{"formula": "Y2SiO5 (20-1) covered by Ir2Si (010)", "xc": "ML-r²SCAN+rVV10", "remark": "this method failed a lab check", "work of separation [J/m²]": 1.35}